Machine-learning estimates, not calculations

- alpha-aluminium oxide [R-3c, rhombohedral], (Cl_O + Be_Al) complex: estimated HSE06 binding energy of the complex (positive = bound) for (Be_Al–Cl_O)••• from Be_Al•• + Cl_O• 0.83 eV
- monoclinic hafnium dioxide [P2_1/c, monoclinic], (Be_i + C_O) complex: ML-estimated HSE06 binding energy of the complex (positive = bound) for Fermi energy at mid-gap 2.09 eV